Estimates, from a fitted model

For each compound: ML-estimated temperature of fusion [kelvins]; ML-estimated rigidity modulus [GPa]
Ni4Ag3IrF10 | 1149 31.3
cubic Rb$_{8}$GeS$_{6}$ [F$\bar{4}$3m, cubic] | 1017 8.1
F$_{3}$RbSr | 1373 21.8
AuTbO$_{3}$ | 1736 59
ErRbF$_{4}$ | 1256 22.4
Sn$_{0.9771}$Ti$_{0.0199}$O | 1167 26.0
Sc$_{2}$Eu$_{2}$SO$_{9}$ | 1764 59
cubic TlDy$_{3}$ [Fm$\bar{3}$m, cubic] | 1555 25.4
Rb6NdCl9 | 984 7.7
Ni$_{2}$BeF$_{6}$ | 1313 43.8
Rh$_{0.3953}$Cr$_{0.2747}$Se$_{2}$ | 1044 26.8
Sr$_{2}$K$_{6}$C$_{3}$O$_{11}$ | 1248 18.5
ScInF6 [R-3] | 1234 22.5
H$_{2}$Al$_{2}$Sb$_{2}$O$_{7}$ | 1022 28.2
CuZnCl4 | 618 8.9
K4Cd3F10 | 1139 20.9
SrTe$_{11}$ | 730 13.1
Li2CuCl4 [Pnma] | 633 11.1
Pd$_{2}$Zr | 1815 38.3
Ga$_{5}$AgS$_{8}$ | 1325 23.4
Te$_{0.61}$Se$_{0.39}$ | 646 14.9
Y6N5 | 2630 95
NdTlSb$_{2}$Se$_{6}$ | 990 16.2
Mg$_{4}$Sr$_{7}$F$_{22}$ | 1425 36.6